These calculated values have been blurred a little, so none is exact

[approximate HSE06] beta-Ga2O3 [C2/m], interstitial H atom immediately neighbouring Ca on the Ga sublattice: binding energy evaluated at the conduction band's bottom = 1.15 eV
[approximate HSE06] m-HfO2, Sn at a site normally held by Hf next to the S_O substitutional defect (remark: a level of S_O–Sn_Hf may be missing): association energy for S_O(0) + Sn_Hf(-2) → S_O–Sn_Hf(-2) = 0.73 eV
[approximate HSE06] α-Al2O3 [R-3c], Ca on the Al site paired with an O vacancy: binding energy (positive if they attract) (Ca_Al(-1) + v_O(+1) → Ca_Al–v_O(0)) = 1.87 eV
[approximate HSE06] silicon, complex of Ga substituting for Si and a Pt atom occupying a Si site: association energy for Ga_Si(-1) + Pt_Si(0) → Ga_Si–Pt_Si(-1) = 0.52 eV